Estimates for ideal, clean interfaces

Calculations on tungsten(110) [Im-3m] covered by Pd3S(001) [Cmcm] with ML-r2SCAN+rVV10 yield a work of separation of 3.9 J/m².

With ML-r2SCAN+rVV10, we obtain for Pnma Ir2Si(001) on P-3m1 MgCl2(0001) (remark: this method failed a lab check: work of separation) a work of separation of 0.3 J/m².

Calculations on the gallium(010)/TaN-terminated ε-Fe2N-type ditantalum nitride (10−11) interface with ML-r2SCAN+rVV10 (remark: this method has passed no lab check, and failed one on pairs that react) yield a work of separation of 2.31 J/m².

Calculations on the CuPd(110)/fluorite-type barium fluoride (110) interface with ML-r2SCAN+rVV10 (remark: this method failed a lab check: a work of adhesion's change between two substrates) yield a work of separation of 0.49 J/m².

With ML-r2SCAN+rVV10, we obtain for Pm-3m ZrIr3(100) on Cmcm TlI(111) (remark: this method failed a lab check: work of separation) a work of separation of 1.42 J/m².

Calculations on SrZnF4(001) [I41/a] covered by hafnium triselenide (001) [P21/m] with ML-r2SCAN+rVV10 yield a work of separation of 0.26 J/m².

With ML-r2SCAN+rVV10, we obtain for potassium uranate (001) [I4/mmm] covered by vanadium phosphide (10-10) [P63/mmc] (remark: this method failed a lab check: work of separation) a work of separation of 0.32 J/m².

Calculations on hafnium diboride (0001) [P6/mmm] covered by Ta2Ni(110) [I4/mcm] with ML-r2SCAN+rVV10 yield a work of separation of 7.46 J/m².

Calculations on Ti3O(10-10) [P-31c] covered by copper diselenide (001) [Pnnm] with ML-r2SCAN+rVV10 yield a work of separation of 3.95 J/m².

Calculations on Zr2Se(010) [Pnnm] covered by titanium monosilicide (001) [Pnma] with ML-r2SCAN+rVV10 yield a work of separation of 3.04 J/m².

With ML-r2SCAN+rVV10, we obtain for SrZn2P2(0001) [P-3m1] covered by tantalum nitride (10-10) [P-6m2] (remark: this method failed a lab check: work of separation) a work of separation of 0.67 J/m².

With ML-r2SCAN+rVV10, we obtain for thulium oxysulfide (0001) [P-3m1] covered by nickel germanide (011) [Pnma] (remark: this method failed a lab check: work of separation) a work of separation of 1.24 J/m².